Estimates for ideal, clean interfaces

ML-estimated r²SCAN+rVV10 predicts that Bi(01-12) [R-3m] on top of Ta5Si3(110) [I4/mcm] has a work of separation of 2.45 J/m².
ML-estimated r²SCAN+rVV10 predicts that NbO(110) [Pm-3m] on top of MgRh2O4(100) [Fd-3m] (remark: this method failed a lab check: work of separation) has a work of separation of 4.82 J/m².
ML-estimated r²SCAN+rVV10 gives NbN(10-10) [P-6m2] on top of Na(110) [Im-3m] a work of separation of 1.38 J/m².
ML-estimated r²SCAN+rVV10 gives Pm-3m BaNbO3(110) on R3m BaTiO3(11-20) (remark: this method failed a lab check: work of separation) a work of separation of 3.28 J/m².
ML-estimated r²SCAN+rVV10 predicts that YZn(111) [Pm-3m] on top of HfO2(100) [P42/nmc] (remark: this method failed a lab check: work of separation) has a work of separation of 1.6 J/m².
ML-estimated r²SCAN+rVV10 gives HfW2(111) [Fd-3m] on top of BeO(0001)B [P63mc] (remark: this method failed a lab check: work of separation) a work of separation of 3.03 J/m².
ML-estimated r²SCAN+rVV10 predicts that SrF2(110) [Fm-3m] on top of K2PtCl6(110) [Fm-3m] has a work of separation of 0.2 J/m².
ML-estimated r²SCAN+rVV10 gives ZrW2(100) [Fd-3m] on top of Ru7B3(0001) [P63mc] a work of separation of 5.32 J/m².
ML-estimated r²SCAN+rVV10 predicts that MoO2(100) [P42/mnm] on top of Sc2Si2O7(110) [C2/m] (remark: this method failed a lab check: work of separation) has a work of separation of 0.52 J/m².
ML-estimated r²SCAN+rVV10 gives P-4m2 InGaP2(100) [zincblende (110)] on Pnma BaCu2Se2(100) a work of separation of 1.03 J/m².
ML-estimated r²SCAN+rVV10 predicts that Pm-3n Cr3Si(110) on Cmcm Pd3S(001) has a work of separation of 4.35 J/m².
ML-estimated r²SCAN+rVV10 predicts that WN(10-10) [P-6m2] on top of BaCl2(001) [Pnma] (remark: this method failed a lab check: work of separation) has a work of separation of 0.34 J/m².
ML-estimated r²SCAN+rVV10 gives Be(0001)/CdF2(111) (remark: this method failed a lab check: a work of adhesion's change between two substrates) a work of separation of 0.8 J/m².
ML-estimated r²SCAN+rVV10 gives TaN(100) [Fm-3m] on top of SnSe(010) [Cmcm] (remark: this method failed a lab check: work of separation) a work of separation of 1.39 J/m².
ML-estimated r²SCAN+rVV10 predicts that GeO2(10-11) [P3121] on top of Sr3GeO(010) [Pnma] has a work of separation of 2.81 J/m².
ML-estimated r²SCAN+rVV10 gives AgMg(110)/Ta-terminated tungsten carbide-type TaN(10−11) (remark: this method has passed no lab check, and failed one on pairs that react) a work of separation of 2.77 J/m².
ML-estimated r²SCAN+rVV10 predicts that Sr(001) on Sc-ended ScB2(0001) (aluminium diboride structure) (remark: this method has passed no lab check, and failed one on pairs that react) has a work of separation of 1.28 J/m².
ML-estimated r²SCAN+rVV10 predicts that YIr2(111) [Fd-3m] on top of CoSi2(111) [Fm-3m] has a work of separation of 3.51 J/m².
ML-estimated r²SCAN+rVV10 gives I4/m Zr5Te4(110) on Fm-3m NaH(100) (remark: this method failed a lab check: work of separation) a work of separation of 0.6 J/m².
ML-estimated r²SCAN+rVV10 predicts that Nb5Si3(110) [I4/mcm] on top of RbI(110) [Fm-3m] (remark: this method failed a lab check: work of separation) has a work of separation of 0.97 J/m².
ML-estimated r²SCAN+rVV10 predicts that PtIn2(110) [Fm-3m] on top of Pd2Si(0001) [P-62m] has a work of separation of 2.37 J/m².
ML-estimated r²SCAN+rVV10 gives LaMg(110) [Pm-3m] on top of LaInO3(110) [Pnma] (remark: this method failed a lab check: work of separation) a work of separation of 2.62 J/m².
ML-estimated r²SCAN+rVV10 gives IrSi(011) [Pnma] on top of CdP2(100) [Pna21] (remark: this method failed a lab check: work of separation) a work of separation of 1.55 J/m².
ML-estimated r²SCAN+rVV10 gives Cr3C2(100) [Pnma] on top of SiS2(010) [Ibam] (remark: this method failed a lab check: work of separation) a work of separation of 1.56 J/m².